{"formula": "CaTe2", "sg": "Pa-3", "xc": "ML-r2SCAN+rVV10", "isotropic average of the lattice thermal conductivity tensor at 300 K without isotopic disorder (phonon Boltzmann equation, r2SCAN meta-GGA) [W/m·K]": 1.40}